Surrogate-model predictions

We ran ML-predicted HSE06 on a complex of Cd in place of one Ga atom and Ni at a Ga site in wurtzite GaN [P63mc] (remark: shallow levels aren't counted) and found that its +1/0 ionization level above the VBM is 0.15 eV.

We ran ML-predicted DFT-HSE06 on vanadium (V, which isn't a vacancy) on Si's site next to interstitial Ni in diamond cubic Si [Fd-3m] and found that its complex binding energy (positive = bound) for (vanadium_{Si}-Ni_{i})⁺ formed from vanadium_{Si}⁺ + Ni_{i}⁰ is 0.26 eV.

When P on the N site paired with S on the N site in wurtzite AlN [P63mc] is calculated with ML-predicted HSE06 (remark: shallow levels aren't counted), the transition level above valence band (+2/+1) is 0.63 eV.

When an extra Be atom between lattice sites immediately neighbouring As occupying one Al site in rhombohedral LaAlO3 [R-3c] is calculated with surrogate HSE06, the binding energy, neutral complex from neutral partners is 1.35 eV.

When the interstitial As atom in the -1 charge state in zinc-blende ZnSe is calculated with ML-r2SCAN, the migration barrier is 0.78 eV.

We ran surrogate HSE06 on magnesium replacing a hafnium atom paired with a silicon atom occupying an oxygen site in monoclinic HfO2 and found that its energy gain upon Mg_Hf(-2) + Si_O(-1) → Mg_Hf–Si_O(-3) is 0.03 eV.

We ran ML-HSE06 on Cl at an O site paired with a W_Ga substitution in monoclinic Ga2O3 (remark: shallow levels aren't counted) and found that its thermodynamic charge transition level (+2/+1) from the valence band is 2.95 eV.

When the N_C-Li_i pair in 4H-SiC is calculated with ML-estimated HSE06, the binding energy with the Fermi level at the conduction band's bottom is 1.18 eV.

We ran ML-predicted HSE06 on a single Ni interstitial adjacent to the Zr vacancy in monoclinic ZrO2 [P21/c] and found that its defect-pair binding energy for v_Zr(-4) + Ni_i(+1) → v_Zr–Ni_i(-3) is 2.95 eV.

We ran ML-predicted HSE06 on a complex of Be at an Al site and Li replacing an Al atom in α-Al2O3 [R-3c] and found that its binding energy (positive if they attract) (Be_Al(+1) + Li_Al(+1) → Be_Al–Li_Al(+2)) is 0.53 eV.

We ran ML-HSE06 on the La_Zr-S_O complex in HfZrO4 [Pc] (an ordered alloy) (remark: shallow levels aren't counted) and found that its +1/-1 level, VBM-referenced is 2.32 eV.

When a complex of F substituting for Te and Ga replacing a Cd atom in zinc-blende CdTe is calculated with surrogate HSE06, the binding energy associated with F_Te(+1) + Ga_Cd(+1) → F_Te–Ga_Cd(+2) is -0.15 eV.